Surrogate-model predictions

crystal & functional & remark & work of separation [J/m²] \\
\hline
Cu3Sn(100)/Mg(10-10) stack & surrogate r2SCAN+rVV10 & - & 1.68 \\
Pt2Si3(0001)/Ru(0001) stack & surrogate r2SCAN+rVV10 & - & 3.72 \\
TiH2(112)/RbSmSe2(10-14) stack & surrogate r2SCAN+rVV10 & this method failed a lab check: work of separation & 0.95 \\
bcc W(110)/CaCN2(11-20) stack & surrogate r2SCAN+rVV10 & this method failed a lab check: work of separation & 1.19 \\
Pm-3m TmAu(110) on P63/mmc Hf(0001) & surrogate r2SCAN+rVV10 & - & 3.14 \\
SrNbO3(010)/Pb2ZrTiO6(100) [perovskite (110)] stack & surrogate r2SCAN+rVV10 & this method failed a lab check: work of separation & 1.86 \\
FeNi3(100)/TiS3(001) stack & surrogate r2SCAN+rVV10 & this method failed a lab check: work of separation & 2.47 \\
Sn(110)/BaF2(110) stack & surrogate r2SCAN+rVV10 & this method failed a lab check: work of separation & 0.29 \\
PbSe(111)/ZrSe2(0001) stack & surrogate r2SCAN+rVV10 & - & 0.29 \\
Pd(111)/Al-terminated Nb2AlC(0001) stack & surrogate r2SCAN+rVV10 & this method has passed no lab check, and failed one on pairs that react & 4.93 \\
Mo2N(001)/HoTe(100) stack & surrogate r2SCAN+rVV10 & - & 2.34 \\
Cmc21 MoP2(111) on Pbca ZnSb(001) & surrogate r2SCAN+rVV10 & this method failed a lab check: work of separation & 1.25 \\